Estimates from a network trained on simulations (not first-principles results).

compound  space group  method  reflectance (λ = 633 nm) [%]
cubic ordered Mg₀.₅Cd₀.₅Mn₂  F4̄3m, cubic  ML-DFT-r2SCAN  58.8
ScMg14In  P4/mmm  ML-DFT-r2SCAN  83.3
tetragonal HoMnCoC₂  I4̄m2, tetragonal  ML-DFT-r2SCAN  50.5
KCuCr4S8  P1  ML-DFT-r2SCAN  25.4
rhombohedral Ba₂ScZn₂Ga₂  R3̄m, rhombohedral  ML-DFT-r2SCAN  53.3
rhombohedral LaCa₂Zn₂Ga₂  R3̄m, rhombohedral  ML-r2SCAN+rVV10  56.3
orthorhombic Mg₃Si₂Rh₃  Cmmm, orthorhombic  ML-DFT-r2SCAN  52.8
orthorhombic La₂CoC  Immm, orthorhombic  ML-DFT-r2SCAN  49.8